Rough figures, taken from calculations and perturbed at random.

The approximate DFT-r2SCAN functional places the segregation free energy at grain boundaries (ΔF_seg) for scandium in platinum at 500 K at -0.04 eV.
Using approximate DFT-r2SCAN, we find that the segregation free energy at grain boundaries (ΔF_seg) for Al in Mo at 650 K is -0.1 eV.
Turning to manganese in molybdenum at 800 K, the approximate DFT-r2SCAN segregation free energy at grain boundaries (ΔF_seg) amounts to -0.37 eV.
Modelling antimony in cobalt at 650 K with approximate DFT-r2SCAN, one finds that the segregation free energy at grain boundaries (ΔF_seg) is -0.79 eV.
Note that the approximate DFT-r2SCAN segregation free energy at grain boundaries (ΔF_seg) for hydrogen in gold at 500 K is about 0.06 eV.
The approximate DFT-r2SCAN number for the segregation free energy at grain boundaries (ΔF_seg) of copper in cobalt at 650 K is 0.18 eV.
Modelling rhenium in gold at 400 K with approximate DFT-r2SCAN, one finds that the segregation free energy at grain boundaries (ΔF_seg) is -0.1 eV.
In the case of Mg solute in hcp Co at 800 K, the segregation free energy at grain boundaries (ΔF_seg) from approximate DFT-r2SCAN is -0.25 eV.
For yttrium in molybdenum at 550 K, the approximate DFT-r2SCAN segregation free energy at grain boundaries (ΔF_seg) is -1.47 eV.
Note that the approximate DFT-r2SCAN segregation free energy at grain boundaries (ΔF_seg) for Y in Ru at 700 K is -1.1 eV.
Our approximate DFT-r2SCAN estimate of the segregation free energy at grain boundaries (ΔF_seg) for phosphorus in gold at 450 K is -0.5 eV.
Note on Au in Rh at 600 K: segregation free energy at grain boundaries (ΔF_seg) with approximate DFT-r2SCAN is -0.51 eV.
